Surrogate-model predictions

{"compound": "Y2C (0001)/Ta (110) stack", "method": "ML-predicted r²SCAN+rVV10", "work of separation [J/m²]": 2.85}
{"compound": "InP (111)A/Ge2As2Te5 (0001) stack", "method": "ML-predicted r²SCAN+rVV10", "work of separation [J/m²]": 0.39}
{"compound": "P6/mmm AlB2(10-11) on P63/mmc Ti2InN(10-10)", "method": "ML-predicted r²SCAN+rVV10", "work of separation [J/m²]": 1.81}
{"compound": "MoP2 (010)/Ge (111) stack", "method": "ML-predicted r²SCAN+rVV10", "remark": "this method failed a lab check: work of separation", "work of separation [J/m²]": 1.5}
{"compound": "RuAl(110) on PbF2(111) (fluorite structure)", "method": "ML-predicted r²SCAN+rVV10", "remark": "this method failed a lab check: a work of adhesion's change between two substrates", "work of separation [J/m²]": 0.98}
{"compound": "YGe3 (010)/ZnSb (100) stack", "method": "ML-predicted r²SCAN+rVV10", "remark": "this method failed a lab check: work of separation", "work of separation [J/m²]": 1.45}
{"compound": "IrGe (001)/TbAs (100) stack", "method": "ML-predicted r²SCAN+rVV10", "work of separation [J/m²]": 1.7}
{"compound": "P6/mmm NbAu2(10-10) on C2/c CaGa4O7(100)", "method": "ML-predicted r²SCAN+rVV10", "remark": "this method failed a lab check: work of separation", "work of separation [J/m²]": 3.36}
{"compound": "hexagonal CdS (10-10)/Cu2CdSiSe4 (010) stack", "method": "ML-predicted r²SCAN+rVV10", "work of separation [J/m²]": 0.81}
{"compound": "Y3Ge5 (010)/AcOCl (001) stack", "method": "ML-predicted r²SCAN+rVV10", "remark": "this method failed a lab check: work of separation", "work of separation [J/m²]": 0.38}
{"compound": "I4/mcm Ta5Si3(101) on Pnna BiNbO4(010)", "method": "ML-predicted r²SCAN+rVV10", "remark": "this method failed a lab check: work of separation", "work of separation [J/m²]": 2.64}
{"compound": "Fm-3m TiN(100) on Ibam Na3AgO2(110)", "method": "ML-predicted r²SCAN+rVV10", "remark": "this method failed a lab check: work of separation", "work of separation [J/m²]": 1.29}
{"compound": "Nb3B2 (110)/Cu (111) stack", "method": "ML-predicted r²SCAN+rVV10", "work of separation [J/m²]": 3.64}
{"compound": "GaF3 (0001)/PbS (111) stack", "method": "ML-predicted r²SCAN+rVV10", "work of separation [J/m²]": 0.72}
{"compound": "Pt (111) in contact with α-MoB-structured MoB (110)", "method": "ML-predicted r²SCAN+rVV10", "remark": "this method has passed no lab check, and failed one on pairs that react", "work of separation [J/m²]": 4.34}
{"compound": "Pmmn Ag3Sn(100) on P63/mmc Tm(0001)", "method": "ML-predicted r²SCAN+rVV10", "work of separation [J/m²]": 2.71}